Estimates, from a fitted model

# ML-estimated ΔH_f [eV per atom]
U2GeH4O10: -2.24
Al8Zr8Th: -0.51
TlU: -0.03
Ce2.7U0.3SnN0.91O0.08 (Pm-3m): -1.17
ThAu5: -0.41
AgThNO: -1.95
Cr5Pu (P6/mmm): 0.04
NpI4: -1.12
RuU2H4O10: -2.13
U2.58Ti0.42O6: -3.65
Np3Si4: -0.47
Tb3Sm2Pa3Pb2O19: -3.32
UTeS5: -0.77
Au3Th: -0.63
Pu3O8: -3.05
O11SrTbU3: -3.52
ZnTh: -0.28
W2Th: 0.01
RuU2O8: -2.68
Pt3Th: -1.05
S6Ti2U: -1.54
Co3Np: -0.15
Rb12Ca3PaBr23: -2.08
strontium plutonate (SrPuO3): -3.45
PoCu6: 0.01
U0.46Ti2.54O6: -3.35
Na2U3MnS11: -1.36